Values estimated by a neural network for known or invented materials:

compound  space group  system  method  remark  result
Cu2Ba2S3  C2/m  -  ML-DFT-r2SCAN  -  reflectance R (hν < E_g) 0.183
Tm3La8P3Se4N3  R-3m  -  ML-r2SCAN+rVV10  -  ε_2 at 0.75 eV excluding the intraband (Drude) term 23.7
Ir2CaAs2  P4/nmm  -  ML-DFT-r2SCAN  -  transport spin polarisation 11 %
CdTlUBr2Cl5  P-1  -  ML-r2SCAN+U+rVV10 shifted to the HSE06 gap  -  birefringence Δn at 589 nm 0.070
Pt3PdSr2  R-3m  -  ML-DFT-r2SCAN  -  ε_2 at 1 eV excluding the intraband (Drude) term 30.2
Ni9Cu28Nd6GeAs23  P2  -  ML-DFT-r2SCAN  -  ε_2 at 1 eV excluding the intraband (Drude) term 27.8
AgYO2  Imma  -  ML-r2SCAN with spin–orbit coupling  -  valence-band linear Rashba/Dresselhaus spin-splitting coefficient 0.0000 eV Å
KSr4B3Te9  Ama2  -  ML-DFT-r2SCAN  -  phonon contribution to the static permittivity 5.9
AgPd2Ca  Fm-3m  -  ML-DFT-r2SCAN  -  ε_2 at 2 eV excluding the intraband (Drude) term 12.5
NaNH2  I-4  -  ML-DFT-HSE06  -  reflectance R (hν < E_g) 0.0456
Gd2SiO7C  P-1  -  ML-r2SCAN shifted to the HSE06 gap  -  birefringence Δn at 589 nm 0.071
InP  F-43m  Sn_In defect  ML-r2SCAN+rVV10 with HSE06 band edges  further charges may be stable  trap depth E_c − E_t (+1/0) 0.00 eV
Ti9Si2Sn2C3  P-4m2  -  ML-DFT-r2SCAN  -  intensity reflection coefficient at 550 nm 48.5 %
Zn2CrSbO6  R3  -  ML-DFT-r2SCAN  -  maximum piezoelectric energy-harvesting figure of merit (FOM) 2.31 GPa
W2In5La6  P-3  -  ML-DFT-r2SCAN  probably metallic, and in good metals electrons carry most of the heat  minimum lattice thermal conductivity κ_min 0.408 W/m-K
AuGeS  Pca21  -  ML-DFT-r2SCAN  -  Pugh's ductility index (B/G) 3.31
Cu2SPuO6  I4/m  -  ML-r2SCAN+U  -  transport spin polarisation 100 %
cubic TiN (100) on top of hexagonal Tc (10-10)  -  -  ML-r2SCAN+rVV10  -  junction contact potential -1.81 eV
Y2SrTe4  I-42d  -  ML-r2SCAN+rVV10 and r2SCAN  -  electron polaron coupling constant α 1.11
BiK2Cs6As3O10  Cm  -  ML-r2SCAN+rVV10  -  electron DOS effective mass 2.8 mₑ
Li2SrGeS4  I222  -  ML-DFT-r2SCAN  -  (k_t²)_max 0.42 %
Ga4Co5Sn  P4/mmm  -  ML-DFT-r2SCAN  -  density of states at the Fermi level 0.318 per eV per atom
CoAg2SiS4  I-42m  -  ML-DFT-r2SCAN  -  m_e* (∥ ab) 5.0 mₑ
Ta2CsAs2O  I4mm  -  ML-DFT-r2SCAN  -  D(E_F) 0.294 per eV per atom
Pb2Mo3O8  R3m  -  ML-DFT-HSE06  -  estimated smallest valence-to-conduction band separation at the same k-point 2.00 eV
In8RuCa2  P4/mmm  -  ML-DFT-r2SCAN  -  ε_2 at 2 eV excluding the intraband (Drude) term 23.2
Zr3Sr4O10  P-1  -  ML-DFT-r2SCAN  -  frequency ω of the strongest infrared-active mode 266 cm^-1
Li2NiSnO4  P4/mmm  at 300 K  ML-r2SCAN+U  -  phonon frequency below which 50% of the heat is carried 67.0 cm^-1
ScNdNa2B4O10  P-1  -  ML-DFT-r2SCAN  -  electron polaron coupling constant α 5.1
TiSrSiO5  C2/c  Al_Si defect, in the growth that favours it most  ML-r2SCAN with HSE06 band edges  further charges may be stable  formation energy at the VBM for charge state +1 1.20 eV
Yb2NaRbBr6  R3  -  ML-r2SCAN+rVV10 shifted to the HSE06 gap  -  refractive index extrapolated to infinite wavelength 1.74
HgPb2Bi2  C2/m  -  ML-r2SCAN+rVV10  -  square root of the mean-square Fermi velocity 10.8 ×10⁵ m/s